Surrogate-model predictions

At the estimated HSE06 level, potassium substituting for hafnium next to scandium at a hafnium site in HfO2 (space group Pca21) shows a binding energy (positive if they attract) (K_Hf(-3) + Sc_Hf(-1) → K_Hf–Sc_Hf(-4)) of -0.34 eV.
According to ML-estimated r2SCAN, mobile interstitial Au, q = +1 in Ge (diamond-cubic) has an activation energy for migration of 0.18 eV.
At the estimated HSE06 level, an extra, interstitial oxygen atom beside niobium substituting for aluminum in w-AlN shows a binding energy associated with Nb_Al(0) + O_i(-2) → Nb_Al–O_i(-2) of 0.95 eV.
According to ML-HSE, the complex formed by As substituting for C and vanadium substituting for Si in 4H-silicon carbide (remark: shallow levels aren't counted) has a transition level above valence band (+1/0) of 1.5 eV.
According to ML-predicted HSE06, Y on the Ga sublattice in the first coordination shell of the Y-on-Ga substitution in wurtzite GaN (space group P63mc) has a binding energy evaluated at the valence band's top of -0.11 eV.
According to ML-estimated HSE06, the nearest-neighbour configuration of a single O vacancy and Zn substituting for Ge in quartz-type GeO2 (remark: shallow levels aren't counted) has a ε(+1/0) measured down from the conduction band edge of 3.92 eV.
At the ML-predicted HSE06 level, Ni on B's site next to Ta on B's site in c-BN (remark: shallow levels aren't counted) shows a transition level for 0/-1 relative to the VBM of 4.24 eV.
According to ML-HSE06, Sr on Zr's site next to a vacancy of Zr in Hf0.5Zr0.5O2 in hafnia's polar orthorhombic form, with Hf and Zr in alternate (001) planes (remark: shallow levels aren't counted) has a 0/-2 thermodynamic level (from VBM) of 1.49 eV.
At the surrogate HSE06 level, the Ba_Zr-Cu_i pair in monoclinic ZrO2 shows a binding energy (positive if they attract) (between neutral defects) of 4.95 eV.
According to surrogate HSE06, Ga on the Ti sublattice adjacent to the Se_O substitutional defect in rutile (TiO2) has a complex binding energy with E_F at the host's own trapped hole's level of 1.13 eV.
According to ML-estimated HSE06, a single Na atom replacing Ga as a nearest neighbour of Ca substituting for Ga in β-Ga2O3 has a stabilization energy of the pair in Ca_Ga(0) + Na_Ga(+1) → Ca_Ga–Na_Ga(+1) of 1.1 eV.
At the ML-estimated HSE06 level, the Mn_i-Ni_i pair in silicon shows a binding energy (positive if they attract) (between neutral defects) of 0.34 eV.